Predictions of a model fitted to DFT (not simulated directly).

We ran ML-r2SCAN+rVV10 on a film of cubic TiN (100) on xenotime TbPO4 (100) (remark: this method failed a lab check) and found that its W_sep is 0.83 J m⁻².
When amorphous Y72Hf22Si6 oxynitride with 5% N is calculated with ML-r2SCAN with HSE06's shift (remark: a learned potential made the glass; this method failed a lab check), the estimated optical gap E_opt from Tauc extrapolation is 4.56 eV.